# Output of a DFT surrogate for real and hypothetical materials

| formula | symmetry | system | functional | remark | result |
|---|---|---|---|---|---|
| TaB(001) (Cmcm)/SrMg2As2(0001) (P-3m1) stack, coincidence cell 2 | - | - | ML-r2SCAN+rVV10 | this method failed a lab check | ideal work of separation 1.96 J m⁻² |
| BaMgNiP2O8 | No. 2 | - | ML-r2SCAN+U | - | effective hole mass 12.2 mₑ |
| SnCa3O | No. 221 | Cl substituting for O | ML-r2SCAN with HSE06 band edges | further charges may be stable | donor level (0/+1) above E_v 0.27 eV |
| Ga3SiAsTeSe2 | No. 156 | - | ML-r2SCAN and HSE06 | - | electronic contribution to the dielectric constant 8.1 |
| Mg24Er5 | No. 217 | (100) slab | ML-DFT-r2SCAN | - | surface energy σ 0.91 J m⁻² |
| amorphous Si75Al14Ca11 oxynitride with 22% N | - | - | ML-DFT-r2SCAN | a learned potential made the glass | static dielectric constant 6.40 |
| manganese(II) tetrafluoroborate | No. 12 | - | ML-DFT-HSE06 | - | predicted E_gap 7.50 eV |
| AgLaGeTe3 | Imm2 | - | ML-HSE06 with spin-orbit coupling | - | predicted E_gap 0.84 eV |
| VCdBa | No. 12 | - | ML-DFT-r2SCAN | - | intrinsic resistivity at 300 K 112 μΩ cm |
| MnSb3 | No. 62 | - | ML-DFT-r2SCAN | - | predicted E_gap 0.00 eV |
| Na3LiMn2Te6 | R-3 | - | ML-r2SCAN+rVV10 | - | plasma energy 1.59 eV |
| W7SbP16O56 | No. 7 | - | ML-r2SCAN+U and HSE06 | - | static ε_r 8.1 |
| melt-quenched amorphous SiBC:H (27 at.% Si, 40 at.% B, 12 at.% C and 21 at.% H, ρ = 1.914 g/cm³) | - | - | ML-DFT-r2SCAN | a learned potential made the glass | static dielectric constant 12.4 |
| amorphous Ti53Nb33La14 oxide | - | - | ML-DFT-r2SCAN | a learned potential made the glass | static dielectric constant 28.2 |
| Mg5(AsO4)3Cl | P63 | - | ML-DFT-r2SCAN | - | electronic dielectric permittivity ε_el (r2SCAN meta-GGA) 2.84 |
| amorphous Ta38Zr35Sc27 oxide | - | - | ML-r2SCAN with HSE06's shift | a learned potential made the glass; this method failed a lab check | predicted Tauc gap 4.88 eV |